Machine-learning estimates, not calculations

wurtzite GaN, nearest-neighbour pair of a single Re atom replacing Ga and substitutional C on the Ga site by ML-predicted HSE06 -> binding energy (positive if they attract) (between neutral defects) 1.3 eV
alpha-Al2O3, Cd_Al-Re_Al complex by surrogate HSE06 -> neutral-state association energy 4.3 eV
4H-SiC, nearest-neighbour pair of Al substituting for Si and N at an interstitial site by surrogate HSE06 -> binding energy at E_F = mid-gap 0.42 eV
diamond cubic Si [Fd-3m], Bi on Si's site next to interstitial vanadium (V, which isn't a vacancy) by estimated HSE06 -> complex binding energy (positive = bound) for Fermi energy at the valence band edge -0.58 eV